# Approximate values from a learned model for possibly hypothetical materials

1. titanium aluminide (101) coating on lead fluoride (111): ML-r²SCAN+rVV10 with HSE06 band edges electron barrier 1.94 eV
2. rhodium (111) coating on Zr-terminated calcium zirconate (010): ML-r²SCAN+rVV10 with HSE06 band edges electron barrier 2.71 eV